Estimates from a network trained on simulations for materials that may not exist (not calculations).

Calculations on SnZn$_{6}$Sc$_{4}$O$_{5}$ (space group P2$_{1}$/m) with ML-DFT-r2SCAN yield a plasma energy of 3.8 eV. Calculations on In0.5Ga0.5As/In0.3125Al0.6875As on In0.125Al0.875Sb(001) with ML-HSE06 + SOC (remark: this method failed a lab check) yield a valence band offset ΔE$_{v}$ (positive if lower in In$_{0.3125}$Al$_{0.6875}$As) of 0.3 eV. Calculations on the IrSc$_{2}$Te$_{6}$(0001) surface (space group P-3m1) with ML-DFT-r2SCAN yield a work function Φ of 5.7 eV. Calculations on amorphous Ga$_{0.9}$Be$_{0.1}$O$_{1.95}$ deposited on GaN with ML-r2SCAN with hybrid band edges (remark: a learned potential made the glass; this method failed a lab check) yield a conduction band offset ΔE$_{c}$ (positive if lower in GaN) of 0.8 eV. Calculations on Al8F25 (space group P-42m) with ML-DFT-r2SCAN yield a bulk modulus K of 85 GPa. With ML-r2SCAN+rVV10, we obtain for a (100)-oriented surface of nickel diselenide (NiSe$_{2}$) (space group Pa-3) an IP of 5.0 eV. Calculations on Cs2LiVS4 (space group R3) with ML-r2SCAN+rVV10 yield an isotopically pure average lattice thermal conductivity at 300 K (r2SCAN, BTE) of 0.5 W/mK. With ML-DFT-r2SCAN, we obtain for Bi$_{2}$Ag$_{3}$GaSe$_{3}$O$_{15}$ (space group P1) an electronic dielectric constant of 4.1.